Estimated by a model fitted to DFT

cubic ZnSe(110) covered by hexagonal CaP(10-10) / ML-r2SCAN+rVV10 / work per unit area to separate the interface into two free surfaces: 1 J/m²
I-4 ZnAl2Se4(100) on P-4m2 AlInP2(001) [zincblende (100)] / ML-r2SCAN+rVV10 / work per unit area to separate the interface into two free surfaces: 0.4 J/m²